compound & theory & remark & result \\
\hline
amorphous Nb0.8Ti0.2O2.4 on GaSb & ML-r2SCAN with hybrid band edges & a learned potential made the glass; this method failed a lab check & conduction-band edge of Nb0.8Ti0.2O2.4 above that of GaSb 0.7 eV \\
a-Ti0.9Lu0.1O1.95 gate dielectric on GaN & ML-r2SCAN with hybrid band edges & a learned potential made the glass; this method failed a lab check & conduction-band edge of Ti0.9Lu0.1O1.95 above that of GaN 0.6 eV \\
amorphous tin-arsenic-selenium (50 at.% Sn, 10 at.% As and 40 at.% Se) & ML-r2SCAN+rVV10 & a learned potential made the glass & formation energy -0.2 eV/atom \\
amorphous Sn0.8Zr0.2O2 on monolayer WSe2 & ML-r2SCAN with hybrid band edges & a learned potential made the glass; this method failed a lab check & conduction-band edge of Sn0.8Zr0.2O2 above that of WSe2 -1.5 eV \\